{"compound": "Ni8Al", "space_group": "Immm", "method": "ML-GGA-PBEsol", "resistivity at 300 K [μΩ cm]": 4.31}
{"compound": "TeS2 (tellurium disulfide)", "space_group": "C2", "system": "(001) surface plane, from the bulk band edges", "method": "ML-HSE", "ionization potential [eV]": 5.43}